Values estimated by a neural network for materials that may not exist

K6WO6 (space group No. 148) by ML-r2SCAN+rVV10 → average electron effective mass 0.8 m₀